* triclinic C15H8Br2Sb2 (P-1, triclinic): ML-r2SCAN+rVV10 hole effective mass m_h* 2.4 mₑ
* HgPd2Rh24O42 (Pmmm): ML-r²SCAN modulus of rigidity (G) 82 GPa
* hexagonal Ni2V (P6/mmm, hexagonal): ML-r2SCAN, quasi-harmonic to first order α_V/3 at 300 K (r2SCAN) 9 ×10⁻⁶ K⁻¹
* film of RuAl (110) on Mo2N (001) (anti-anatase type): ML-r2SCAN+rVV10 (remark: this method failed a lab check) interfacial cleavage energy 3.8 J m⁻²
* Al0.43Nb0.38Ba0.19O1.78 glass: ML-r²SCAN (remark: a learned potential made the glass) low-frequency dielectric constant 13
* 1L-ZrS2 in contact with ZrSiTe: ML-r2SCAN+rVV10 with HSE06 band edges (remark: this method failed a lab check) barrier height Φ_Bn 0.3 eV
* Sn0.57Zn0.27Ti0.16O1.73 glass: ML-r2SCAN+rVV10 (remark: a learned potential made the glass) volumetric mass density 6.0 g cm⁻³
* a-ZrO2/Cd3Tl interface, with 7 O/nm² at the interface: ML-r²SCAN (remark: a learned potential made the glass) rigid work of separation 3.0 J m⁻²
* orthorhombic thallium calcium chloride (TlCaCl3) (Cmcm, orthorhombic): ML-HSEsol static dielectric constant ε_0 12
* rhombohedral W3Sc10C6S2Br7 (R3m, rhombohedral): ML-HSE06 estimated energy band gap 0.0 eV
* junction between PbTiO3 and Ca0.5Pb0.5Hf0.5Ge0.5O3, pseudomorphic on KTaO3(001): an ML model of a dielectric-dependent hybrid + SOC (remark: this method failed a lab check) conduction band discontinuity ΔE_c (positive if higher in the second layer) 2.0 eV
* monoclinic palladium selenite (PdSeO3) (C2/m, monoclinic), N-for-O substitution: ML-HSE06 (remark: further charges may be stable) (0/-1) charge transition level above the VBM 1.7 eV
* amorphous SiO2/HfO2 with an oxide layer of P, at 3.6×10¹⁴ cations/cm²: ML-r²SCAN (remark: a learned potential made the glass; this method failed a lab check; the HfO2 is largely crystalline) ΔVt -0.48 V
* rhombohedral BeSi2GeSb2As4 (R-3m, rhombohedral): ML-HSEsol electronic part of the relative permittivity (ε_el) 12
* LiPIrZn (F-43m): ML-r²SCAN estimated energy band gap 0.0 eV
* silicon calcium oxynitride glass (Si0.78Ca0.22O0.817N0.642): ML-r2SCAN+rVV10 (remark: a learned potential made the glass) volumetric mass density 2.8 g cm⁻³